A fitted model's guesses for materials that may not exist (not simulated directly):

crystal  symmetry  theory  ρ [g/cm³]
Zr₅Ru₄Mn  P4/mmm, #123  ML-DFT (r2SCAN)  8.7
TaWZr2N5  R3m  ML-DFT (r2SCAN)  10
LaRh₃O₆  Cmmm, #65  ML-DFT (PBEsol)  7.6
Fr₂IrO₄  I4/mmm, #139  ML-DFT (r2SCAN)  8.2
CuOsAl₂  Fm-3m, #225  ML-DFT (PBEsol)  10
CuGe₂AsTe  P2₁/c, #14  ML-r2SCAN+rVV10  5.7
Nb₂B  P-3m1, #164  ML-rev-vdW-DF2  7.7
La₂Rh₄PdSi₃  P-4m2, #115  ML-DFT (r2SCAN)  8.3
Zr₃NbN  R-3m, #166  ML-DFT (r2SCAN)  6.9
manganese molybdate (MnMoO₄)  C222, #21  ML-r2SCAN+U  4.0
Pt₃Cu₂  R-3m, #166  ML-DFT (r2SCAN)  17
Ba₅TeS₄  C2/m, #12  ML-r2SCAN+rVV10  4.6
calcium pentafluoroaluminate (CaAlF₅)  C2/c, #15  ML-r2SCAN+rVV10  3.0
Ni₂CoSn  I4/mmm, #139  ML-DFT (r2SCAN)  10
Pd5SnP  P4/mmm  ML-DFT (r2SCAN)  10
La₂Mn₁₂Ge₇  P-6, #174  ML-DFT (r2SCAN)  6.6
NiBe₂Al₄  Cmcm, #63  ML-DFT (r2SCAN)  3.4
Pb₂Tb₂Co₄O₁₁  P2, #3  ML-r2SCAN+U  8.2
NiTaBO5  C2/c  ML-r2SCAN+U  6.9
Ba₄Sr₂Ti₃Ir₃O₁₈  P4mm, #99  ML-DFT (r2SCAN)  7.5
Hg₃Nb₁₃B₁₂  P-6m2, #187  ML-DFT (r2SCAN)  9.0
NiPtZn  C2/m, #12  ML-DFT (r2SCAN)  14
NbOGa₄  Pbam, #55  ML-DFT (r2SCAN)  6.7
KScO2  Pna21  ML-DFT (r2SCAN)  2.7